Surrogate-model predictions

alpha-Al2O3, Ge–Fe complex (GeAl–FeAl) by estimated HSE06 (remark: shallow levels aren't counted) -> ε(-3/-4) − Ev 8.03 eV
m-HfO2, Sn–N complex (SnHf–NO) by estimated HSE06 (remark: shallow levels aren't counted) -> ε(+3/+2) − Ev 1.4 eV